Machine-learning estimates, not calculations

a tetragonal YSi2 (001)/Sb2AsS2 (20-1) junction was studied in estimated r2SCAN+rVV10 (remark: this method failed a lab check: work of separation), where its work of separation equals 0.6 J m⁻².
Fm-3m Ag(100) on Pm-3m HoHg(100) was studied in estimated r2SCAN+rVV10, where its work of separation equals 2.3 J m⁻².
a BaPd (111)/VP (10-10) junction was studied in estimated r2SCAN+rVV10, where its work of separation equals 1.7 J m⁻².
a SnO2 (110)/LiBr (110) junction was studied in estimated r2SCAN+rVV10, where its work of separation equals 0.9 J m⁻².